Estimated by a model fitted to DFT

{"compound": "Ca₃SnO(100) [Pm-3m]/NaBr(100) [Fm-3m]", "method": "ML-estimated r2SCAN+rVV10", "work of separation W_sep [J/m²]": 0.43}
{"compound": "HfIr₃(111) [Pm-3m]/ZrRh₃(111) [Pm-3m]", "method": "ML-estimated r2SCAN+rVV10", "work of separation W_sep [J/m²]": 5.79}
{"compound": "TaAs₂(20-1) [C2/m]/Rb₂PtCl₆(100) [Fm-3m]", "method": "ML-estimated r2SCAN+rVV10", "remark": "this method failed a lab check: work of separation", "work of separation W_sep [J/m²]": 0.3}
{"compound": "Al(111) [Fm-3m]/CaO₂H₂(0001) [P-3m1]", "method": "ML-estimated r2SCAN+rVV10", "remark": "this method failed a lab check: work of separation", "work of separation W_sep [J/m²]": 0.28}
{"compound": "Fm-3m NiSi2(111) on Pm-3m ScPd3(100)", "method": "ML-estimated r2SCAN+rVV10", "work of separation W_sep [J/m²]": 3.42}
{"compound": "Re(0001) [P6₃/mmc]/YNi₂(100) [Fd-3m]", "method": "ML-estimated r2SCAN+rVV10", "work of separation W_sep [J/m²]": 3.88}
{"compound": "Na(100) [Im-3m]/TaN(10-11) [P-6m2]", "method": "ML-estimated r2SCAN+rVV10", "work of separation W_sep [J/m²]": 1.2}
{"compound": "Cs₂ZrCl₆(100) [Fm-3m]/Na₃OCl(100) [Pm-3m]", "method": "ML-estimated r2SCAN+rVV10", "work of separation W_sep [J/m²]": 0.22}
{"compound": "Ge(100) [Fd-3m]/Sb₂Se₃(101) [Pnma]", "method": "ML-estimated r2SCAN+rVV10", "work of separation W_sep [J/m²]": 1.03}
{"compound": "Fm-3m NaF(100) on P4/nmm AgLaOS(001)", "method": "ML-estimated r2SCAN+rVV10", "work of separation W_sep [J/m²]": 0.46}
{"compound": "Pa-3 PdAs2(100) on Imma BaPbO3(121)", "method": "ML-estimated r2SCAN+rVV10", "remark": "this method failed a lab check: work of separation", "work of separation W_sep [J/m²]": 1.48}
{"compound": "Ti₂AlN(0001) [P6₃/mmc]/Ti₂C(111) [Fd-3m]", "method": "ML-estimated r2SCAN+rVV10", "work of separation W_sep [J/m²]": 5.54}